Estimates for ideal, clean interfaces

1. TiAl$_3$(001)/HfSiO$_4$(101) stack: estimated r²SCAN+rVV10 (remark: this method failed a lab check: work of separation) work of separation W$_{sep}$ 1.59 J/m2
2. TiW(100) [bcc (100)]/Xe(100) stack: estimated r²SCAN+rVV10 (remark: this method failed a lab check: work of separation) work of separation W$_{sep}$ 0.27 J/m2
3. R-3m As(0001) on I41/a CaZnF4(112): estimated r²SCAN+rVV10 (remark: this method failed a lab check: work of separation) work of separation W$_{sep}$ 0.44 J/m2
4. InN(11$\bar{2}$0)/Mg$_2$NF(001) stack: estimated r²SCAN+rVV10 work of separation W$_{sep}$ 1.86 J/m2
5. PaIr$_3$(111)/YPd$_3$(100) stack: estimated r²SCAN+rVV10 work of separation W$_{sep}$ 3.71 J/m2
6. R-3m RbSmS2(0001) on P63/mmc Na3As(0001): estimated r²SCAN+rVV10 work of separation W$_{sep}$ 0.6 J/m2
7. Cmcm ZrTe5(010) on Pnma Nb2C(100): estimated r²SCAN+rVV10 work of separation W$_{sep}$ 1.98 J/m2
8. AgScO$_2$(01$\bar{1}$2)/SrIn$_2$O$_4$(001) stack: estimated r²SCAN+rVV10 work of separation W$_{sep}$ 1.25 J/m2